tetragonal Au3Ag2Ba8 [I-42d] by ML-r2SCAN+rVV10 -> ε_2^inter(1.25 eV) 22.8
monoclinic Mg4TaTi3 [Pm] by ML-r2SCAN -> ε_2^inter(1.25 eV) 36.6
monoclinic Y6Sb5Se [C2/m] by ML-r2SCAN+rVV10 -> ε_2^inter(1.25 eV) 3.89
YSr2LaPd [P4/mmm] by ML-r2SCAN -> ε_2^inter(1.25 eV) 21.4